Learned estimates of DFT results for real and hypothetical materials (not calculations)

crystal; space group; functional; remark; result
glassy Ge–Sb–Te–Se (50 at.% Ge, 2 at.% Sb, 14 at.% Te and 34 at.% Se); -; ML-r2SCAN+rVV10; a learned potential made the glass; formation energy per atom -0.05 eV atom⁻¹
PbLaBiO₆; P312; ML-r2SCAN+U; -; formation energy -1.80 eV atom⁻¹
PbZnO2; Pnma; ML-HSE06; -; ion-clamped dielectric constant 5.14
Cs₂GeCl₃F; Pccm; ML-r2SCAN+rVV10; -; CBM effective mass 0.76 m_e